monoclinic F3HMg (P2_1/m, #11), (100) surface, from the bulk band edges; ML-HSE06; ionization potential 10.9 eV
Ag(111) on LiGaO2(100) (β-NaFeO2 structure); ML-r²SCAN+rVV10 (remark: this method failed a lab check); work of separation 1.3 J/m²
AlGaAs2(001)/HfSn interface; ML-r2SCAN; interface energy 0.3 J/m²
triclinic Sr4NiO5 (strontium nickel oxide) (P-1, #2); ML-HSE06; predicted band gap 3.9 eV
TeMgAlTaOx glass (Te:Mg:Al:Ta = 54:23:18:5); ML-r2SCAN (remark: a learned potential made the glass); formation energy -2.1 eV/atom
trigonal LiTlCeBr6 (lithium thallium cerium bromide) (P-31c, #163); ML-r²SCAN+rVV10; bulk modulus 18 GPa
La2Te3 (C2/m), at 300 K; ML-r²SCAN+rVV10; isotopically pure lattice thermal conductivity 1.7 W/(m K)
ScSe on Ga2AsP(001); ML-r²SCAN with HSE06 band edges (remark: this method failed a lab check); electron barrier 1.1 eV
monoclinic ScTl2Cl7 (scandium thallium chloride) (C2, #5), (010) surface; ML-r2SCAN; surface energy 0.1 J/m²
Cu(001)–Ca-terminated orthorhombic perovskite-type CaSnO3(010) interface; ML-r²SCAN+rVV10 with HSE06 band edges; electron barrier 0.6 eV
glassy Zr–Hf (67 at.% Zr and 33 at.% Hf); ML-r2SCAN (remark: a learned potential made the glass; the modulus is about 15% above a fully relaxed glass's); Young's modulus 70 GPa
hexagonal intermetallic GdPdHg (P-62m, #189); ML-PBEsol; resistivity at 300 K 51 μΩ cm